Within ML-HSE06 + SOC, Al0.8125In0.1875As/Al0.25Ga0.75As0.5Sb0.5, coherently strained to (001)-oriented In0.3125Ga0.6875As (remark: this method failed a lab check) is found to have a VBM of In0.1875Al0.8125As relative to Al0.25Ga0.75As0.5Sb0.5 of -0.8 eV.
In0.1875Ga0.8125As0.0625Sb0.9375/In0.1875Ga0.8125As0.125Sb0.875 on InAs(001) was studied in ML-HSE06 + SOC (remark: this method failed a lab check), where its VBM of In0.1875Ga0.8125As0.0625Sb0.9375 relative to In0.1875Ga0.8125As0.125Sb0.875 equals 0.0 eV.